# Neural-network predictions for real and hypothetical materials

ML-HSE06 hybrid DFT run on GaMoO4 (P-3m1), (10-12) surface, from the bulk band edges finished: ionization potential = 7.86 eV
ML-r²SCAN with HSE06 band edges run on CaFeNbO6Sr (C2/c), magnesium on the strontium site (MgSr) (remark: further charges may be stable) finished: transition level above valence band (+1/0) = 0.75 eV
ML-r²SCAN with hybrid band edges run on a-Ba0.7Zr0.3O1.3–GaN interface (remark: a learned potential made the glass; this method failed a lab check) finished: electron barrier = 1.37 eV
ML-r2SCAN meta-GGA run on TlMg in contact with a-SiO2 (remark: a learned potential made the glass) finished: unrelaxed work of separation = 0.54 J/m²
ML-HSE06 hybrid DFT run on Ag2BaCaP2 (P-3m1), silver-on-phosphorus antisite defect (AgP) (remark: further charges may be stable) finished: transition level above valence band (+1/0) = 0.01 eV
an ML model of a dielectric-dependent hybrid+SOC run on β-AlGaO3/β-Al0.25In0.25Ga1.5O3 on a (010) β-AlGaO3 substrate (remark: this method failed a lab check) finished: hole barrier from the first layer into the second = -0.07 eV
ML-HSE06+SOC run on In0.125Ga0.875As/Zn0.625Mg0.375S on GaAs0.125P0.875(001) (remark: this method failed a lab check) finished: hole barrier from the first layer into the second = 2.14 eV
ML-r²SCAN+U run on Ta4Mn3Nb6Ni2O30 (P-6m2) finished: mean electron effective mass = 3.2 electron masses
ML-r²SCAN+U run on Ge2MoO6 (P42/mnm), (110) surface finished: ionization potential = 6.11 eV
ML-r2SCAN meta-GGA run on crystalline Ti3ZrC4 in contact with a-ZrO2 (remark: a learned potential made the glass; this method failed a lab check) finished: effective work function = 4.57 eV
ML-r²SCAN with HSE06 band edges run on Al2O3 (Cmc21), carbon on the oxygen site (CO) (remark: further charges may be stable) finished: transition level above valence band (0/-1) = 3.90 eV
ML-r²SCAN+rVV10 run on S-Ge-Sb-Te glass (31 at.% Ge, 21 at.% Sb and 13 at.% Te, balance S) (remark: a learned potential made the glass) finished: density = 4.54 g/cm³